ML-r2SCAN gives SnO_x-inserted amorphous SiO<sub>2</sub>/HfO<sub>2</sub> at a cation dose of 3.6×10¹⁴ cm⁻² (remark: a learned potential made the glass; this method failed a lab check; the HfO2 is largely crystalline) a ΔVt of -0.016 V.